Properties predicted by machine learning for known or invented materials (not calculations).

ML-r2SCAN predicts that Ti5Co3B2OsRh11 (space group P1, triclinic) has a spin polarisation of current of 2 %.
ML-r2SCAN predicts that V5Ru6Ga (space group Cmmm) has a spin polarisation of current of 26 %.
ML-r2SCAN predicts that GeTaMnCo (space group P4mm, tetragonal) has a spin polarisation of current of 38 %.
ML-r2SCAN gives Ba5Cu2Sn (space group I4/mcm, tetragonal) a spin polarisation of current of 2 %.